Approximate values from a learned model for real and hypothetical materials:

P213 RuSi(110) on P4mm PbTiO3(100)
functional: ML-r²SCAN+rVV10 with HSE06 band edges
valence-band offset (film minus the substrate): 2.18 eV

KCl (110)/SrBi$_2$Ta$_2$O$_9$ (110) heterojunction
functional: ML-r²SCAN+rVV10 with HSE06 band edges
valence-band offset (film minus the substrate): -0.65 eV

Mg$_2$NF (101)/KBr (110) heterojunction
functional: ML-r²SCAN+rVV10 with HSE06 band edges
valence-band offset (film minus the substrate): 2.31 eV

BaMg$_2$Bi$_2$ (10$\bar{1}$1)/AlAs (110) heterojunction
functional: ML-r²SCAN+rVV10 with HSE06 band edges
valence-band offset (film minus the substrate): 1.30 eV

BaZnO$_2$ (10$\bar{1}$0)/Ag$_2$O$_3$ (110) heterojunction
functional: ML-r²SCAN+rVV10 with HSE06 band edges
valence-band offset (film minus the substrate): 0.40 eV

Bi$_2$GeO$_5$ (100)/SrWO$_4$ (001) heterojunction
functional: ML-r²SCAN+rVV10 with HSE06 band edges
valence-band offset (film minus the substrate): 0.66 eV

F-43m CdTe(100) on Pnma LaYO3(110)
functional: ML-r²SCAN+rVV10 with HSE06 band edges
valence-band offset (film minus the substrate): 1.87 eV

CsICl$_2$ (01$\bar{1}$2)/MgAl$_2$Se$_4$ (0001) heterojunction
functional: ML-r²SCAN+rVV10 with HSE06 band edges
valence-band offset (film minus the substrate): -1.41 eV

HgCdTe$_2$ (100) [zincblende (110)]/AgAlSe$_2$ (110) heterojunction
functional: ML-r²SCAN+rVV10 with HSE06 band edges
valence-band offset (film minus the substrate): 0.77 eV

RbO (001)/Pb$_2$OClF (010) heterojunction, fit 2
functional: ML-r²SCAN+rVV10 with HSE06 band edges
valence-band offset (film minus the substrate): 2.67 eV

Fm-3m LiF(100) on Pnma CaTiO3(010)
functional: ML-r²SCAN+rVV10 with HSE06 band edges
valence-band offset (film minus the substrate): -2.77 eV

NaLuS$_2$ (10$\bar{1}$4)/BaAgSb (0001) heterojunction
functional: ML-r²SCAN+rVV10 with HSE06 band edges
valence-band offset (film minus the substrate): -3.47 eV

LiF (100)/Bi$_2$MoO$_6$ (100) heterojunction, fit 2
functional: ML-r²SCAN+rVV10 with HSE06 band edges
valence-band offset (film minus the substrate): -2.25 eV

LaScO$_3$ (100)/MoSe$_2$ (0001) heterojunction, fit 2
functional: ML-r²SCAN+rVV10 with HSE06 band edges
valence-band offset (film minus the substrate): -1.60 eV

cubic SrZrO$_3$ (100)/InTaO$_4$ (010) heterojunction
functional: ML-r²SCAN+rVV10 with HSE06 band edges
valence-band offset (film minus the substrate): 1.08 eV

SnO$_2$ (101)/SrZnO$_2$ (001) heterojunction, fit 2
functional: ML-r²SCAN+rVV10 with HSE06 band edges
valence-band offset (film minus the substrate): -0.55 eV